Machine-learning estimates, not calculations

We ran ML-estimated HSE06 on the S_N–Mn_i pair in wurtzite AlN in P6_3mc (remark: shallow levels aren't counted) and found that its transition level above valence band (+3/+2) is 1.31 eV.
When Ta on Hf's site next to interstitial Ni in HfO2 in Pca21 is calculated with ML-estimated HSE06, the binding energy (positive if they attract) (Ta_Hf(+1) + Ni_i(+4) → Ta_Hf–Ni_i(+5)) is -0.47 eV.
We ran ML-predicted HSE06 on the Cr_i–F_i pair in monoclinic Ga2O3 and found that its binding energy (positive if they attract) (Cr_i(+3) + F_i(0) → Cr_i–F_i(+3)) is 0.47 eV.
When the Ga_C–H_i pair in 4H-SiC is calculated with surrogate HSE06 (remark: shallow levels aren't counted), the transition level below conduction band (+1/0) is 2.59 eV.
When the In_Al–Cu_i pair in sapphire (Al2O3) is calculated with estimated HSE06, the binding energy (positive if they attract) (between neutral defects) is 1.08 eV.
When the Lu_Si–V_Si pair in α-quartz SiO2 in P3_221 is calculated with surrogate HSE06 (remark: shallow levels aren't counted), the transition level above valence band (-1/-2) is 4.43 eV.
We ran estimated r2SCAN on migration of the Co interstitial in monoclinic ZrO2 in P2_1/c (charge state +2) and found that its migration barrier is 3.14 eV.
We ran surrogate HSE06 on the Sc_Hf–Cr_i pair in monoclinic ordered Hf0.5Zr0.5O2 in Pc (atomically ordered alloy) (remark: shallow levels aren't counted) and found that its transition level above valence band (+3/+2) is 1.48 eV.